Machine-learning estimates, not calculations

| compound | method | remark | work of separation [J/m²] |
|---|---|---|---|
| Ba2ZnN2(001) (I4/mmm) with a LuS(100) (Fm-3m) overlayer | estimated r2SCAN+rVV10 | this method failed a lab check: work of separation | 0.66 |
| V3Sb(110) (Pm-3n) with a PtCoO2(01-12) (R-3m) overlayer | estimated r2SCAN+rVV10 | - | 4.21 |